Predictions of a model fitted to DFT for known or invented materials (not first-principles results):

[ML-r2SCAN with HSE06 band edges] AuSb2 in contact with AlSb(001) (remark: this method failed a lab check): barrier height Φ_Bn = 1.02 eV
[ML-r²SCAN] amorphous SiO2/HfO2 with a mixed-oxide dipole layer (75% Tb, 25% V) (remark: a learned potential made the glass; this method failed a lab check; the HfO2 is largely crystalline): V_t shift = -0.314 V
[ML-r2SCAN+rVV10, quasi-harmonic to first order] Al8Cd8TeP8S7 in Pmn21: mean linear thermal expansion coefficient at 300 K from r2SCAN = 4.4 ppm/°C
[ML-r2SCAN+rVV10] CdSiNP in C2/c, monoclinic: direction-averaged phonon thermal conductivity of the isotopically pure crystal at 300 K from the Boltzmann transport equation with r2SCAN = 11.7 W/m-K
[ML-r2SCAN+rVV10 with HSE06 band edges] YF3(010) on a CaO(100) substrate: barrier height for holes going from the film to the substrate = -4.78 eV
[ML-HSE06 + SOC] junction between In0.25Al0.5Ga0.25N and Ga0.0625Al0.9375N grown on GaN(0001) (remark: this method failed a lab check): barrier height for electrons going from the first layer to the second layer = 1.40 eV
[ML-HSE06] GaTlBaSe3 in P21/m, monoclinic: estimated bandgap energy = 1.71 eV
[ML-r2SCAN+D3] amorphous germanium-antimony-sulfur (12 at.% Ge, 17 at.% Sb and 71 at.% S) (remark: a learned potential made the glass): estimated band gap excluding tail states = 1.95 eV